Compound; Space group; System; Theory; Remark; Result
ISe bilayer; -; -; ML-r²SCAN+rVV10; this method failed a lab check; W_sep 0.252 J/m²
tetragonal As2Ni2Zr; P4/nmm; single As ↔ Ni site swap, charge: 0; ML-r2SCAN meta-GGA; -; antisite pair formation energy (nearby sites) 2.23 eV
tetragonal AgBa2In4Pd3; P-4m2; -; ML-r2SCAN meta-GGA; -; predicted band gap 0.00 eV
cubic CdNi2; P213; -; ML-r2SCAN meta-GGA; -; Drude plasma frequency 3.52 eV
tetragonal CsO2Sc; I-42d; (1 0 0)-oriented surface; ML-RPBE; -; E_ads of NH2 (RPBE) -0.13 eV
KTa0.75Nb0.25O3/SrZrO3 interface (substrate: Sr0.5Ca0.5SnO3(001)); -; -; an ML model of a dielectric-dependent hybrid + SOC; this method failed a lab check; conduction band lineup (second layer measured from the first layer) 2.11 eV
film of MgO(100) on Sr3BiN(110); -; -; ML-r²SCAN+rVV10 with HSE06 band edges; -; valence band lineup (film measured from the substrate) -4.52 eV
Rb2AlF5; Pnma; -; ML-r2SCAN meta-GGA; -; hole effective mass 22.9 m_0
monoclinic F7Na3Pb; Cm; (0 0 1)-oriented surface; ML-r2SCAN meta-GGA; -; surface energy 0.29 J/m²
amorphous 71.8MgO·28.2Al2O3; -; -; ML-r²SCAN+rVV10; a learned potential made the glass; material density 3.01 g/cm^3
Au3La deposited on a-SiO2; -; -; ML-r2SCAN meta-GGA; a learned potential made the glass; unrelaxed work of separation 1.15 J/m²
triclinic C14H32Br6P2O; P-1; -; ML-r²SCAN+rVV10; -; hole effective mass 13.3 m_0
YIn3/SiGe(001) Schottky junction; -; -; ML-r2SCAN meta-GGA; -; interface energy E_int 0.53 J/m²
amorphous 80.8SiO2·15.5SrO·3.6Ta2O5; -; -; ML-r2SCAN meta-GGA; a learned potential made the glass; predicted band gap including tail states 4.13 eV
P4/nmm NdSF(001) on Fm-3m KF(100); -; -; ML-r²SCAN+rVV10 with HSE06 band edges; 4f levels left out; valence band lineup (film measured from the substrate) 1.86 eV
monoclinic GdO4Ta; C2/c; V_Gd, defect formation energy minimized over growth conditions; ML-r²SCAN with HSE06 band edges; further charges may be stable; formation energy (EF = Eg/2) 1.73 eV
monoclinic Li3ScSe6Y2; C2/m; -; ML-r2SCAN meta-GGA; -; electron effective mass 0.55 m_0
tetragonal Ru; I41/amd; dilute Ti dopant; ML-r2SCAN meta-GGA; -; solution enthalpy referenced to the pure solute element -1.32 eV
triclinic Si5B4H45C20I6; P1; -; ML-r²SCAN+rVV10; without LO-TO splitting; maximum zone-center phonon frequency (no LO-TO splitting) 3334 1/cm
La8P3OS4; R-3m; (01-18) surface; ML-r²SCAN+rVV10; -; surface energy 0.85 J/m²
amorphous In56W22Zn15Ga7 oxide; -; -; ML-r²SCAN with HSE06's shift; "a learned potential made the glass; this method failed a lab check"; predicted optical band gap (Tauc) 3.39 eV
Sn8(SSiN)7(TeSiN)F8; Cm; -; ML-r²SCAN+rVV10; -; bulk modulus B 35.2 GPa
R-3 ZnTiO3(0001) on P312 SrGeTeO6(11-20), fit 2; -; -; ML-r²SCAN+rVV10 with HSE06 band edges; -; valence band lineup (film measured from the substrate) 1.37 eV
monoclinic Hf3La2N6; C2/m; -; ML-r2SCAN meta-GGA; -; predicted band gap 0.80 eV